Surrogate-model predictions

Q: What does surrogate HSE06 give for one B atom in place of a host Ge atom and the C_Ge substitutional defect on neighbouring sites in rutile GeO2?
A: The binding energy of the pair in charge state +2 is 1.03 eV.

Task: estimate the estimated HSE06 result for Ga replacing a B atom beside a F atom occupying a N site in c-BN.
Answer: binding energy in the neutral charge state 1.71 eV

Q: What does ML-HSE06 give for the Ca_Hf-K_i pair in monoclinic HfO2?
A: The pair binding energy (Ca_Hf(-2) + K_i(+1) → Ca_Hf–K_i(-1)) is 0.82 eV.

Task: estimate the ML-estimated HSE06 result for Ag on In's site next to a vacancy of O in bixbyite In2O3 [Ia-3].
Answer: binding energy when E_F lies at the conduction band's bottom 2.18 eV